Na3CeF7 (Cm), fluorine vacancy diffusion, ion charge: -1, path: the easiest; ML-r²SCAN on a learned potential's paths; migration barrier 0.17 eV
V2Zr2C3 (C2/m), carbon vacancy diffusion, path: the easiest; ML-r²SCAN on a learned potential's paths; migration barrier 3.49 eV
tetragonal magnesium orthotitanate, interstitial magnesium (Mg_i) diffusion, ion charge: 2, path: the easiest; ML-r²SCAN on a learned potential's paths; migration barrier 0.24 eV
AlF3 (Pnma), F migration by the vacancy mechanism, charge: -1, path: the easiest; ML-r²SCAN on a learned potential's paths; migration barrier 0.50 eV
Gd3Sc5O12 (Ia-3d), Gd migration by the vacancy mechanism, charge: 3, path: the easiest; ML-r²SCAN on a learned potential's paths; migration barrier 2.75 eV
V5Ge (P-3m1), vanadium vacancy diffusion, path: the easiest; ML-r²SCAN on a learned potential's paths; migration barrier 0.61 eV
MnCr7Fe4O28 (C2/m), chromium vacancy diffusion, ion charge: 2, path: the easiest; ML-HSE06 on a learned potential's paths; migration barrier 2.16 eV
Cu10Pt3Au10 (I4), platinum vacancy diffusion, path: the easiest; ML-r²SCAN on a learned potential's paths; migration barrier 1.53 eV
Ni3AuO (Pm-3m), oxygen vacancy diffusion, path: the easiest; ML-r²SCAN on a learned potential's paths; migration barrier 2.17 eV
Fe2Si (Pnma), Fe migration by the vacancy mechanism, path: the easiest; ML-r²SCAN on a learned potential's paths; migration barrier 1.12 eV
SrBiSb2 (P4/mmm), Bi migration by the vacancy mechanism, path: the easiest; ML-r²SCAN+rVV10 on a learned potential's paths; migration barrier 0.56 eV
Ba2CoSbO6 (C2/m), oxygen vacancy diffusion, ion charge: -2, path: the easiest; ML-HSE06 on a learned potential's paths; migration barrier 0.80 eV
C3H12N12O3 (P-1), hydrogen vacancy diffusion, ion charge: 2, path: the easiest; ML-HSE06 on a learned potential's paths; migration barrier 0.74 eV
ZrZnGaAl (Pmmm), aluminum vacancy diffusion, path: the easiest; ML-r²SCAN on a learned potential's paths; migration barrier 1.52 eV
Rb2Ru(CO)Cl5·2H2O (P2_1/c), rubidium vacancy diffusion, ion charge: 1, path: the easiest; ML-HSE06 on a learned potential's paths; migration barrier 0.44 eV
Ba2SiSe2S3 (Pmm2), interstitial barium (Ba_i) diffusion, ion charge: 2, path: the easiest; ML-HSE06 on a learned potential's paths; migration barrier 0.50 eV
Lu3B5O12 (P-3m1), oxygen vacancy diffusion, ion charge: -2, path: the easiest; ML-r²SCAN on a learned potential's paths; migration barrier 1.00 eV
Y2Zn3Si2Pd3 (Cmc2_1), yttrium vacancy diffusion, path: the easiest; ML-r²SCAN on a learned potential's paths; migration barrier 2.25 eV
LiMgFeO3 (Imm2), oxygen vacancy diffusion, ion charge: -2, path: the easiest; ML-r²SCAN on a learned potential's paths; migration barrier 1.32 eV
Tb2CoGe2 (C2/m), Tb migration by the interstitial mechanism, path: the easiest; ML-r²SCAN on a learned potential's paths; migration barrier 0.74 eV
Y6Ga9As5O35 (Pnna), Ga migration by the vacancy mechanism, charge: 3, path: the easiest; ML-r²SCAN on a learned potential's paths; migration barrier 1.81 eV
magnesium orthosilicate (Pnma), magnesium vacancy diffusion, ion charge: 2, path: the easiest; ML-HSE06 on a learned potential's paths; migration barrier 0.79 eV
LaGa3O6 (Ia-3), oxygen vacancy diffusion, ion charge: -2, path: the easiest; ML-r²SCAN on a learned potential's paths; migration barrier 0.61 eV
AlIn (Im-3m), aluminum vacancy diffusion, path: the easiest; ML-r²SCAN on a learned potential's paths; migration barrier 0.50 eV